Estimates for ideal, clean interfaces

## PtSe$_2$(0001)/Ac$_2$O$_3$(0001)
estimated r²SCAN+rVV10 results
remark: this method failed a lab check: work of separation
work of separation: 0.84 J/m²

## LaGa$_2$(0001)/Os(10$\bar{1}$0)
estimated r²SCAN+rVV10 results
work of separation: 3.62 J/m²

## Ni$_3$Sn$_4$(001)/VB$_2$(10$\bar{1}$2)
estimated r²SCAN+rVV10 results
work of separation: 3.26 J/m²

## Ag$_2$SO$_4$(001)/GaAs(110)
estimated r²SCAN+rVV10 results
work of separation: 0.75 J/m²

## ZnSnF$_6$(01$\bar{1}$2)/V$_2$Se$_9$(110)
estimated r²SCAN+rVV10 results
work of separation: 0.23 J/m²

## Zr(10$\bar{1}$1)/CoGa$_3$(001)
estimated r²SCAN+rVV10 results
work of separation: 3.72 J/m²

## Ca(111) deposited on Mo-terminated Mo$_2$B(001)
estimated r²SCAN+rVV10 results
remark: this method has passed no lab check, and failed one on pairs that react
work of separation: 2.26 J/m²

## I-4 ZnGa2S4(100) on I41/a CaWO4(001)
estimated r²SCAN+rVV10 results
work of separation: 0.61 J/m²

## ZnSnP$_2$(101)/monoclinic Ga$_2$O$_3$(100)
estimated r²SCAN+rVV10 results
work of separation: 0.39 J/m²

## Pnma NiSi(011) on Fm-3m Ni(111)
estimated r²SCAN+rVV10 results
work of separation: 3.79 J/m²

## ThSiO$_4$(110)/Ba$_4$Ta$_2$O$_9$(10$\bar{1}$2)
estimated r²SCAN+rVV10 results
work of separation: 0.84 J/m²

## Y$_5$Ge$_3$(10$\bar{1}$0)/NbSe$_3$(001)
estimated r²SCAN+rVV10 results
work of separation: 2.35 J/m²

## Hf$_3$Te$_2$(001)/CaGeN$_2$(100)
estimated r²SCAN+rVV10 results
remark: this method failed a lab check: work of separation
work of separation: 0.52 J/m²

## TiSi$_2$(001) [Cmcm]/CdUO$_4$(010)
estimated r²SCAN+rVV10 results
remark: this method failed a lab check: work of separation
work of separation: 1.64 J/m²

## HfC(100)/Zr$_3$Te(110)
estimated r²SCAN+rVV10 results
work of separation: 2.95 J/m²

## Ti$_3$Al(10$\bar{1}$0)/Sn(101)
estimated r²SCAN+rVV10 results
work of separation: 2.98 J/m²